Neural-network predictions for materials that may not exist:

MgZn2Si2O7·H2O (#41), T/K = 300 / ML-DFT-r2SCAN / isotopically pure lattice thermal conductivity: 4.2 W/(m K)
C34H32Cl4CuN6O2 (P-1) / ML-r2SCAN+rVV10 / mean electron effective mass: 18.7 m_e
PtBi2 on AlGaN2(0001) / ML-DFT-r2SCAN / interface energy: 1.74 J/m²
Ag35Se (#187) / ML-DFT-r2SCAN / shear modulus: 28.6 GPa